Compound; Space group; Functional; Result
Lu4NiGa12; Im-3m; ML-r²SCAN; permittivity at 633 nm (ε2) 30.8
potassium thallium indium iodide (KTlIn₂I₄); P2/m, monoclinic; ML-r²SCAN+rVV10 shifted to the HSE06 gap; refractive index at long wavelengths 2.33